compound	space group	functional	static εr
cubic cadmium(II) chloride	P2_13, no. 198	ML-PBE0	8.2